Estimates, from a fitted model

Columns: ML-estimated bulk modulus [GPa]; ML-estimated enthalpy of formation [eV/atom]
Ti₃Si₀.₉Ge₀.₁C₂: 180 -0.90
Os2In3: 150 0.09
Hf₇Ca₂S₁₆: 63 -1.88
TiTaAlTe: 120 -0.49
AsNO: 39 -0.47
NbInZr₂: 110 -0.29
CsHg₁.₈Au₀.₂Cl₅: 15 -1.16
Co₀.₃₅Mn₀.₆₅Lu₂O₄: 160 -3.26
Ag₀.₉₉Sb₀.₀₁: 100 0.00
K4CoO3: 38 -1.41
barium monofluoride: 44 -3.05
CuCr₆Zn₃O₁₃: 180 -2.16
Al₂Be₃Si₆S₁₈: 50 -1.00
Ga₆Ba₂O₁₁: 100 -2.50
K2MnMoO6: 58 -2.07
Ca₃BrF₁₁: 39 -2.87
Fe₂CdAs₂ (I4/mmm): 73 -0.14
V7Si (I4/mmm): 180 -0.26
C₈H₈N₀.₉₄B₀.₀₆Se₂: 11 0.09
C2O3: 13 -0.96
BaSrO3: 73 -2.54
Si₃As₄: 52 -0.12
AlSb₁₂ (I4/mmm): 40 -0.04
Cs₆BaO₄: 22 -1.50
Ba₂Cu₂O₂Se₂Sn: 58 -1.59
SmGe₃Rh: 100 -0.73
YbKO₂: 90 -3.01
Ga₂HoO₄: 180 -2.86
KSi₂InO₆ (C2/c): 90 -2.74
Sr4Sm2Hf2Sn2O15: 150 -3.27
N₂₀Si₄Ta₃: 61 -0.32
Li6VBi2: 32 -0.43